# Approximate values from a learned model for real and hypothetical materials (not first-principles results)

ML-r²SCAN+rVV10 with HSE06 band edges gives NiAl(110) on LiTaO3(11−20) (lithium niobate structure) an n-SBH of 1.14 eV.

ML-r²SCAN+rVV10 with HSE06 band edges predicts that B-type pentoxide-type Ta2O5(111) with a Pd(111) overlayer has an n-SBH of 1.67 eV.

ML-r²SCAN+rVV10 with HSE06 band edges gives Al2O3(0001) (corundum type) with a Cd(0001) overlayer an n-SBH of 4.86 eV.

ML-r²SCAN+rVV10 with HSE06 band edges predicts that BaO-terminated cubic perovskite-type BaTiO3(001) with a Mo(110) overlayer has an n-SBH of 0.58 eV.

ML-r²SCAN+rVV10 with HSE06 band edges predicts that matlockite-type LaOBr(001) with a Ni(001) overlayer has an n-SBH of 1.42 eV.

ML-r²SCAN+rVV10 with HSE06 band edges predicts that Ti(0001) on CaCO3(10−14) (calcite structure) has an n-SBH of 2.30 eV.

ML-r²SCAN+rVV10 with HSE06 band edges predicts that SiO2(110) (rutile type) with a Cu(111) overlayer has an n-SBH of 3.35 eV.

ML-r²SCAN+rVV10 with HSE06 band edges predicts that monazite-type LaPO4(001) with a TiAl(101) overlayer has an n-SBH of 2.49 eV.

ML-r²SCAN+rVV10 with HSE06 band edges predicts that M′-fergusonite-type YTaO4(−111) with a Hf(0001) overlayer has an n-SBH of 1.23 eV.

ML-r²SCAN+rVV10 with HSE06 band edges predicts that rutile-type SnO2(100) with an In(101) overlayer has an n-SBH of -0.67 eV.

ML-r²SCAN+rVV10 with HSE06 band edges gives Cd(0001) on AlN(11−20) (wurtzite structure) an n-SBH of 2.71 eV.

ML-r²SCAN+rVV10 with HSE06 band edges predicts that ZrO2(−111) (baddeleyite type) with a Pt3Sn(111) overlayer has an n-SBH of 2.02 eV.

ML-r²SCAN+rVV10 with HSE06 band edges predicts that Zr(0001) on LiF(001) (rock salt structure) has an n-SBH of 4.80 eV.

ML-r²SCAN+rVV10 with HSE06 band edges gives Al3Sc(111) on La-ended La2SiO5(010) (X1 oxyorthosilicate structure) an n-SBH of 1.82 eV.

ML-r²SCAN+rVV10 with HSE06 band edges gives HfO2(−111) (baddeleyite type) with a Pd(001) overlayer an n-SBH of 2.56 eV.

ML-r²SCAN+rVV10 with HSE06 band edges predicts that zircon-type ZrSiO4(101) with a Nb(110) overlayer has an n-SBH of 2.02 eV.